Machine-learning estimates for real and hypothetical materials:

Crystal & Symmetry & Method & Elastic anisotropy index Aᵁ \\
\hline
TaNbRuRh & I-4m2 & ML-r²SCAN & 1.09 \\
Nd2NiO4 & P42/ncm & ML-r2SCAN+U & 1.21 \\
Ge₂ScRhGa₃Sn₂ & Amm2, No. 38 & ML-r²SCAN & 1.30 \\
TiW3Al2C2 & P3m1 & ML-r²SCAN & 0.260 \\
SrMnWO₆ & P312, No. 149 & ML-r2SCAN+U & 1.22 \\
C₉H₁₈FB & P2₁, No. 4 & ML-r2SCAN+rVV10 & 0.96 \\
Sr₅Ge₄ & C2/m, No. 12 & ML-r²SCAN & 0.39 \\
TmBiO₃ & R3c, No. 161 & ML-r²SCAN & 2.80 \\